Estimates, from a fitted model

# ML-estimated hardness [GPa]; ML-estimated Young modulus [GPa]; ML-estimated thermal conductivity [W/(cm K)]
Zr2AsC | 8.7, 252, 0.18
CrNbY intermetallic | 3.19, 78, 0.075
sodium hexafluoroindate | 1.69, 54, 0.028
Zn3CO2 | 5.6, 135, 0.054
CeSe2Pd3 | 2.94, 87, 0.027
Hf0.33Ti0.67Fe2 | 11.1, 212, 0.13
Co0.9Ni0.1 intermetallic | 2.28, 217, 0.9
Ta4.952Si2.772P0.028Rh0.248 [P6_3/mcm] | 14.0, 306, 0.11
LiBi3 intermetallic | 0.55, 26.0, 0.16
TeSn0.09Pb0.91 | 0.385, 61, 0.016
sodium lithium silver sulfide Na0.05Li0.95AgS | 0.89, 51, 0.009
CsAlVP2HO9 | 7.9, 83, 0.022
lutetium thulium niobium oxide Lu2.6Tm0.4NbO7 [Cmcm] | 9.8, 209, 0.010
Zn6Tl5 | 0.74, 21.5, 0.27
iron platinum sulfide Fe0.45Pt0.55S2 [P-3m1] | 3.31, 88, 0.20
barium molybdenum titanium oxide BaMoTiO6 | 4.53, 100, 0.024
vanadium tin boride V5SnB2 | 12.3, 290, 0.21
titanium tantalum carbide Ti0.3Ta0.7C | 28.2, 527, 0.43
NbB0.279C0.651 [Fm-3m] | 19.4, 463, 0.37
titanium silicide Ti3Si | 11.5, 185, 0.12
TmBeB5O10 | 12.5, 200, 0.059
CoAsIr | 6.2, 184, 0.062
HfZrMoC3 | 21.1, 430, 0.15
vanadium cobalt nickel nitride VCoNiN | 6.7, 260, 0.10